# ML estimates

Calculations on tetragonal Zr$_5$Si$_2$Sb (space group I4/mcm, tetragonal) with ML-DFT-r2SCAN yield a Re(ε) at 633 nm of 4.5.
With ML-DFT-r2SCAN, we obtain for tetragonal Cu$_4$Sc$_3$P$_4$O$_2$ (space group I4/mmm, tetragonal) a hyperbolic spectral bandwidth Δ(ħω) of 0.304 eV.
With ML-DFT-r2SCAN, we obtain for Pd13O2 (space group P-1) a N(E$_F$) including spin-orbit coupling of 0.94 per eV per atom.
With ML-DFT-r2SCAN, we obtain for Nb5P4Si4 (space group I4/m) an elastic constant C$_{13}$ of 108 GPa.
With ML-DFT-r2SCAN, we obtain for hexagonal Hf$_{18}$NiSn$_4$Ge$_2$Pt$_2$ (space group P6$_3$/mmc, hexagonal) a cohesive energy E$_c$ including the spin-orbit interaction of 5.89 eV per atom.
With ML-DFT-r2SCAN, we obtain for tetragonal AgSrLa$_2$ (space group P4/mmm, tetragonal) an ε″ (interband, 1 eV) of 33.7.
Calculations on trigonal K$_2$HfP$_2$O$_8$ (space group P3m1, trigonal) with ML-DFT-r2SCAN yield a highest e$_{31}$,f under substrate clamping of 0.36 C/m2.
With ML-DFT-r2SCAN, we obtain for tetragonal V$_2$PdCa$_3$ (space group P4/mmm, tetragonal) (remark: probably metallic, and in good metals electrons carry most of the heat) a lower limit of lattice thermal conductivity of 0.584 W m⁻¹ K⁻¹.
With ML-DFT-r2SCAN, we obtain for trigonal SnTc$_3$MnTi$_5$ (space group P3m1, trigonal) an ε″ (interband, 2 eV) of 25.5.
Calculations on rhombohedral Bi$_2$Pb$_3$Se$_2$S$_4$ (space group R$\bar{3}$m, rhombohedral) with ML-r2SCAN+rVV10 yield a predicted min. direct gap of 0.62 eV.
With ML-DFT-r2SCAN, we obtain for tetragonal Ga$_6$NbCr (space group P4/mmm, tetragonal) an imaginary relative permittivity (2nk) at 633 nm of 25.4.
With ML-r2SCAN with HSE06's shift, we obtain for non-crystalline Sr$_{0.42}$Hf$_{0.27}$Al$_{0.22}$Zr$_{0.09}$O$_{1.051}$N$_{0.279}$ (remark: a learned potential made the glass; this method failed a lab check) an index of refraction (n) for 633 nm light of 1.969.